Estimates for ideal, clean interfaces

With ML-estimated r2SCAN+rVV10, we obtain for I-4 Ni3P(101) on Fm-3m Cu(111) an ideal work of separation of 3.2 J/m2.
Calculations on the cubic InTe(110)/cubic NaBr(100) interface with ML-estimated r2SCAN+rVV10 (remark: this method failed a lab check: work of separation) yield an ideal work of separation of 0.3 J/m2.
With ML-estimated r2SCAN+rVV10, we obtain for the hexagonal Hf(10-10)/cubic Ca(100) interface an ideal work of separation of 1.7 J/m2.
With ML-estimated r2SCAN+rVV10, we obtain for P6/mmm TaB2(0001) on P-3m1 CaCd2Sb2(0001) (remark: this method failed a lab check: work of separation) an ideal work of separation of 2.4 J/m2.
Calculations on the cubic Ag(110)/cubic PdAs2(110) interface with ML-estimated r2SCAN+rVV10 yield an ideal work of separation of 1.8 J/m2.
Calculations on the cubic MgSe2(110)/cubic C(110) interface with ML-estimated r2SCAN+rVV10 yield an ideal work of separation of 1.9 J/m2.
Calculations on Pa-3 MgTe2(100) on I4/mmm Ba4As2O(001) with ML-estimated r2SCAN+rVV10 yield an ideal work of separation of 1.5 J/m2.
Calculations on Co(0001) on Ga2O3(0001) (corundum structure) with ML-estimated r2SCAN+rVV10 (remark: this method failed a lab check: a work of adhesion's change between two substrates) yield an ideal work of separation of 1.3 J/m2.
With ML-estimated r2SCAN+rVV10, we obtain for the tetragonal SrGa4(103)/orthorhombic AlO2H(100) interface (remark: this method failed a lab check: work of separation) an ideal work of separation of 0.4 J/m2.
Calculations on Pm-3m TmMg(100) on Im-3m Na(110) with ML-estimated r2SCAN+rVV10 yield an ideal work of separation of 0.9 J/m2.
Calculations on F-43m GaAs(100) on Cmme Pb2OClF(010) with ML-estimated r2SCAN+rVV10 yield an ideal work of separation of 1.1 J/m2.
Calculations on C2/c Pd5B2(100) on Pm-3m SrTl(110) with ML-estimated r2SCAN+rVV10 yield an ideal work of separation of 2.4 J/m2.
With ML-estimated r2SCAN+rVV10, we obtain for the orthorhombic TiB(001)/orthorhombic CaNb2O4(100) interface (remark: this method failed a lab check: work of separation) an ideal work of separation of 2.7 J/m2.
With ML-estimated r2SCAN+rVV10, we obtain for the rhombohedral Sb2Te3(0001)/trigonal MgCl2(0001) interface an ideal work of separation of 0.2 J/m2.
With ML-estimated r2SCAN+rVV10, we obtain for the cubic ScS(100)/cubic CuCl(110) interface (remark: this method failed a lab check: work of separation) an ideal work of separation of 0.7 J/m2.
With ML-estimated r2SCAN+rVV10, we obtain for the cubic TmMg(110)/cubic Cu(110) interface an ideal work of separation of 3 J/m2.